Predictions of a model fitted to DFT for materials that may not exist.

Within ML-r2SCAN with HSE06 band edges, N on O's site in Na3SbO4 [P2/c] (remark: further charges may be stable) is found to have an E(+1/0) - E_VBM of 1.06 eV.
crystalline Ni3Ir on amorphous Al2O3 was studied in ML-DFT-r2SCAN (remark: a learned potential made the glass), where its work of separation with slabs frozen at the interface geometry equals 1.37 J/m².
Within ML-r2SCAN+rVV10, a neutral F vacancy in As1 F4 H1 [P2₁/c, no. 14] (in the fluorine-rich limit) is found to have a ΔEf of 3.98 eV.
Y–Al–Hf–Ti–O glass (13.2 at.% Y, 12.4 at.% Al, 9.4 at.% Hf, 2.6 at.% Ti and 62.4 at.% O) was studied in ML-DFT-r2SCAN (remark: a learned potential made the glass), where its low-frequency dielectric constant equals 16.3.
Ir(001) on top of NaF(001) (rock salt type) was studied in ML-r2SCAN+rVV10 (remark: this method failed a lab check), where its ideal work of separation equals 0.45 J/m².
amorphous Ge81Sc19 oxynitride with 35% N was studied in ML-DFT-r2SCAN (remark: a learned potential made the glass), where its energy of formation (E_form) equals -1.75 eV per atom.
Within ML-r2SCAN+rVV10 with HSE06 band edges, Sn at the In position in Ba3 I1 In1 Te4 [I4/mcm, no. 140] (at the chemical potential limit most favorable to the defect) (remark: further charges may be stable) is found to have a defect formation energy E^f for a mid-gap Fermi level of 0.26 eV.
Within ML-r2SCAN+rVV10, BaNb(CCl)₄·4H₂O [C2/c, no. 15] is found to have an effective mass of holes of 25.9 m_e.
Within ML-DFT-HSE06, Cu1 Ge1 Pd1 Si1 Ta7 [R3m, no. 160] is found to have an estimated band-gap energy of 0.00 eV.
Br at the O position in Lu2 O6 W1 [P2₁2₁2₁, no. 19] was studied in ML-r2SCAN with HSE06 band edges (remark: further charges may be stable), where its E(+1/0) - E_VBM equals 3.91 eV.
Within ML-r2SCAN+D3, GeTeSe glass (atomic ratio Ge:Te:Se = 23:16:61) (remark: a learned potential made the glass) is found to have an energy of formation (E_form) of -0.10 eV per atom.
Ga3 Hf2 P9 Zr6 [C2/m, no. 12] was studied in ML-r2SCAN+rVV10, where its compression modulus equals 128 GPa.
Within ML-r2SCANh, SrBe(CoS2)2 [I4/mcm] is found to have an ε(0) of 11.9.
MgRh on α-Ga2O3(0001) was studied in ML-r2SCAN with HSE06 band edges (remark: this method failed a lab check), where its electron Schottky barrier equals 0.45 eV.
Si–In–Al–Ge–O glass (12.9 at.% Si, 12.9 at.% In, 8.9 at.% Al, 2.2 at.% Ge and 63 at.% O) was studied in ML-DFT-r2SCAN (remark: a learned potential made the glass), where its low-frequency dielectric constant equals 8.9.
LuZnAlO4 [P2/m] was studied in ML-r2SCANh, where its optical dielectric constant equals 3.49.
An isolated Rh solute atom in face-centered cubic Pd was studied in ML-DFT-r2SCAN, where its ΔH_sol (elemental solute reference) equals 0.22 eV.
Within ML-DFT-r2SCAN, Hf1 Ir9 Ta2 [R32, no. 155] is found to have an estimated band-gap energy of 0.00 eV.
Within ML-DFT-HSE06, GaGeAsS glass (atomic ratio Ga:Ge:As:S = 9:20:23:48) (remark: a learned potential made the glass) is found to have an estimated electronic band gap ignoring tail states of 2.25 eV.
Interstitial Li in LiRhO2 [R-3m] was studied in ML-r2SCAN with HSE06 band edges (remark: further charges may be stable), where its E(+1/0) - E_VBM equals 2.64 eV.
a (110)-oriented Au1 Bi2 Cs3 Sn2 surface [Pmmn, no. 59] was studied in ML-r2SCAN+rVV10, where its E_surf equals 0.26 J/m².
Ag(111) on MgCO3(10−14) (calcite structure) was studied in ML-r2SCAN+rVV10 with HSE06 band edges, where its electron Schottky barrier equals 2.68 eV.
Al1 Bi3 Cd1 Te7 [P6₃, no. 173] was studied in ML-DFT-r2SCAN, where its effective mass of holes equals 0.69 m_e.
Within ML-r2SCAN on a learned potential's paths, O migration by the vacancy mechanism in ZnWO4 [P2/c] (charge: -2, path: the easiest) is found to have a migration barrier of 1.13 eV.
Within ML-PBEsol+U, Al1 Ni1 O7 Sm3 [P6₃, no. 173] is found to have an optical dielectric constant of 4.45.
Within ML-r2SCAN+rVV10, SiTeSe glass (atomic ratio Si:Te:Se = 40:22:38) (remark: a learned potential made the glass) is found to have an elastic modulus (E) of 18.6 GPa.
Within ML-DFT-HSE06, Ba3 Ce2 Li1 O9 [Cm, no. 8] is found to have an estimated band-gap energy of 2.20 eV.
Li3 Pt5 [R3̄m, no. 166] was studied in ML-DFT-r2SCAN, where its compression modulus equals 152 GPa.
Within ML-DFT-HSE06, F on Se's site in Bi2Te2Se [R-3m] (remark: further charges may be stable) is found to have an E(+1/0) - E_VBM of 0.71 eV.
Within ML-DFT-r2SCAN, amorphous Sb22S38Se40 (remark: a learned potential made the glass) is found to have a low-frequency dielectric constant of 14.8.
Within ML-DFT-r2SCAN, Ru5Al4Si [P4/mmm] is found to have a formation energy per atom of -0.71 eV per atom.
Within ML-RPBE, the (0001) surface of K2Yb7 [P-3m1] is found to have a RPBE ΔE_ads(*O) of -2.39 eV.